lanthanum oxyfluoride (#166) by ML-hybrid DFT (HSE06) => high-frequency dielectric constant ε_∞ 3.27
Mg11Al14O32 (#5) by ML-hybrid DFT (HSE06) => high-frequency dielectric constant ε_∞ 2.78
Be3TiO5 (#140) by ML-hybrid DFT (HSE06) => high-frequency dielectric constant ε_∞ 3.44
Rb3SnOF5 (P21) by ML-DFT (r2SCAN) => r2SCAN electronic dielectric constant 2.16
BaAl2TeO6 (#2) by ML-DFT (r2SCAN) => r2SCAN electronic dielectric constant 3.31
Sr2CaDy6Be3O15 (#107) by ML-DFT (r2SCAN) => r2SCAN electronic dielectric constant 3.97
TaIn2B3PtO12 (#60) by ML-DFT (r2SCAN) => high-frequency dielectric constant ε_∞ 4.38
Li2B6H4O8S2·2H2O (P-1) by ML-hybrid DFT (HSE06) => high-frequency dielectric constant ε_∞ 2.48
In2TiF6 (#164) by ML-r2SCAN+U and HSE06 => high-frequency dielectric constant ε_∞ 3.52
tungsten sulfoselenide (#160) by ML-r2SCAN and r2SCAN+rVV10 => high-frequency dielectric constant ε_∞ 11.5
Ba2NiTe3Pt3O18 (#14) by ML-DFT (r2SCAN) => r2SCAN electronic dielectric constant 4.70
CsScO2 (Pna21) by ML-HSEsol => high-frequency dielectric constant ε_∞ 3.05
K3Tl3Se2O6F2 (#12) by ML-hybrid DFT (HSE06) => high-frequency dielectric constant ε_∞ 3.12
ScSF (#14) by ML-DFT (r2SCAN) => high-frequency dielectric constant ε_∞ 5.11
KMg2AlIn2S7 (P4212) by ML-DFT (r2SCAN) => r2SCAN electronic dielectric constant 4.97
ordered MgSe0.8S0.2 (#82) by ML-DFT (r2SCAN) => r2SCAN electronic dielectric constant 4.13
ZnAl3SiN5 (P21) by ML-DFT (r2SCAN) => r2SCAN electronic dielectric constant 4.45
BaMnCu2SnTe4 (#8) by ML-DFT (r2SCAN) => high-frequency dielectric constant ε_∞ 11.8
baghdadite (Ca3ZrSi2O9) by ML-B3LYP => high-frequency dielectric constant ε_∞ 2.98
PrZnSbO (#166) by ML-hybrid DFT (HSE06) => high-frequency dielectric constant ε_∞ 9.4
Sr2SeI2 (#164) by ML-DFT (r2SCAN) => r2SCAN electronic dielectric constant 3.74
FeZrO3 (#1) by ML-r2SCAN+U and HSE06 => high-frequency dielectric constant ε_∞ 4.53
thallium antimony sulfide (#15) by ML-DFT (r2SCAN) => high-frequency dielectric constant ε_∞ 8.5
Ca5GeP2 (#2) by ML-DFT (r2SCAN) => high-frequency dielectric constant ε_∞ 9.8